# Learned estimates of DFT results for real and hypothetical materials (not first-principles results)

Nb2Cu2Be15 (space group R-3m) by ML-r²SCAN -> ρ·λ 18.8 ×10⁻¹⁶ Ω m²
PtScSnTi (space group F-43m) by ML-r²SCAN -> ρ·λ 46.5 ×10⁻¹⁶ Ω m²
Al2Pt3Sc (space group P6/mmm) by ML-r²SCAN -> ρ·λ 12.9 ×10⁻¹⁶ Ω m²
Mg3NiSb (space group P4/nmm) by ML-r2SCAN+rVV10 -> ρ·λ 18.8 ×10⁻¹⁶ Ω m²
Hf2TiNbC (space group P4/mmm) by ML-r²SCAN -> ρ·λ 12.0 ×10⁻¹⁶ Ω m²
Pb3Th (space group Pm-3m) by ML-r²SCAN -> ρ·λ 9.2 ×10⁻¹⁶ Ω m²
LiY3Zn2 (space group P-3m1) by ML-r²SCAN -> ρ·λ 20.1 ×10⁻¹⁶ Ω m²
Ba5InMn5 (space group P-6m2) by ML-r²SCAN -> ρ·λ 61.6 ×10⁻¹⁶ Ω m²
AlCu4YZn2 (space group R-3m) by ML-r²SCAN -> ρ·λ 10.3 ×10⁻¹⁶ Ω m²
Mg2Pa3ZnSiSb (space group Pm-3m) by ML-r²SCAN -> ρ·λ 24.3 ×10⁻¹⁶ Ω m²
AlMg2Ni2 (space group Immm) by ML-r²SCAN -> ρ·λ 10.8 ×10⁻¹⁶ Ω m²
Al2FeHfPd14 (space group P4/mmm) by ML-r²SCAN -> ρ·λ 15.9 ×10⁻¹⁶ Ω m²
Au5IrLa12 (space group C2/m) by ML-r2SCAN+rVV10 -> ρ·λ 26.3 ×10⁻¹⁶ Ω m²
InIr2Mg8 (space group C2/m) by ML-r²SCAN -> ρ·λ 19.0 ×10⁻¹⁶ Ω m²
ScAl5 (space group Immm) by ML-r²SCAN -> ρ·λ 11.9 ×10⁻¹⁶ Ω m²
AlGa3Mg (space group P-1) by ML-r²SCAN -> ρ·λ 11.4 ×10⁻¹⁶ Ω m²
Ag6Co5Rh (space group Immm) by ML-r²SCAN -> ρ·λ 12.9 ×10⁻¹⁶ Ω m²
Fe8RhS8 (space group Fmmm) by ML-r²SCAN -> ρ·λ 76 ×10⁻¹⁶ Ω m²
AgAlAu2Te4 (space group I-42m) by ML-r2SCAN+rVV10 -> ρ·λ 21.9 ×10⁻¹⁶ Ω m²
FeRhY4 (space group C2/c) by ML-r²SCAN -> ρ·λ 34.4 ×10⁻¹⁶ Ω m²
Cu5Ge6Ti9 (space group C222) by ML-r²SCAN -> ρ·λ 25.3 ×10⁻¹⁶ Ω m²
Ir6LaTl4 (space group C2) by ML-r²SCAN -> ρ·λ 26.9 ×10⁻¹⁶ Ω m²
Cu2Nb6Sc2TiV (space group Cmmm) by ML-r²SCAN -> ρ·λ 13.3 ×10⁻¹⁶ Ω m²
Co2GaNb (space group I4/mmm) by ML-r²SCAN -> ρ·λ 27.3 ×10⁻¹⁶ Ω m²
BIr4 (space group R-3m) by ML-r²SCAN -> ρ·λ 5.98 ×10⁻¹⁶ Ω m²
Ag9Cu (space group Pmmm) by ML-r²SCAN -> ρ·λ 9.2 ×10⁻¹⁶ Ω m²
Au9Sb2Sr3 (space group C2/m) by ML-r²SCAN -> ρ·λ 28.1 ×10⁻¹⁶ Ω m²
Bi4RhRu5 (space group P1) by ML-r²SCAN -> ρ·λ 27.6 ×10⁻¹⁶ Ω m²
PbIrGe (space group Pnma) by ML-r²SCAN -> ρ·λ 18.8 ×10⁻¹⁶ Ω m²
B2Ce3Ga2Pt5 (space group Fm-3m) by ML-r²SCAN -> ρ·λ 27.4 ×10⁻¹⁶ Ω m²
Al9La10Pd2Pt3Sn6 (space group P1) by ML-r²SCAN -> ρ·λ 46.8 ×10⁻¹⁶ Ω m²
Ag4Au8Si (space group Pmm2) by ML-r²SCAN -> ρ·λ 14.7 ×10⁻¹⁶ Ω m²